Estimated by a model fitted to DFT

estimated r2SCAN gives interstitial Be diffusion in GeO2 (space group P42/mnm) (rutile, charge +2) a migration enthalpy of 0.66 eV.
surrogate r2SCAN predicts that the interstitial Cr atom with charge +4 in ZrO2 (space group P21/c) (monoclinic) has a migration barrier of 2.14 eV.
estimated r2SCAN gives Cd on Ti moving with a neighbouring V_Ti in TiSi2 (C54) a migration enthalpy of 3.73 eV.
estimated r2SCAN gives mobile interstitial Ba in charge state +2 in In2O3 (space group Ia-3) (bixbyite) an energy barrier for diffusion (excluding formation) of 1.85 eV.
ML-predicted r2SCAN predicts that F(As) diffusing via V(As), q = +1 in GaAs (zinc-blende) has a kinetic barrier to long-range diffusion of 2.52 eV.
ML-r2SCAN predicts that N on interstitial sites with charge -2 in zinc-blende ZnTe has a migration barrier of 1.06 eV.
ML-estimated HSE06 gives the -3 state of Fe_Zn bound to a nearest-neighbour Zn vacancy in zinc-blende ZnSe a diffusion barrier of 1.32 eV.
surrogate HSE06 predicts that the interstitial Ta atom in the 0 charge state in AlAs (space group F-43m) (zinc-blende) has a diffusion barrier of 1.85 eV.
ML-r2SCAN gives the +2 state of diffusing Ru interstitials in CdTe (space group F-43m) (zinc-blende) a hopping barrier for long-range diffusion of 0.93 eV.
ML-predicted r2SCAN predicts that Cd(Al) diffusing via V(Al) in the -4 charge state in θ-Al2O3 has an activation energy for migration of 2.39 eV.
ML-r2SCAN gives Hf in interstitial configuration carrying total charge +2 in Sc2O3 (bixbyite) a migration barrier of 2.2 eV.
ML-estimated r2SCAN predicts that Mo on Be moving with a neighbouring V_Be in the -1 charge state in BeO (wurtzite) has a long-range migration barrier of 2.64 eV.
estimated HSE06 gives the +3 state of Lu on interstitial sites in wurtzite GaN a hopping barrier for long-range diffusion of 1.59 eV.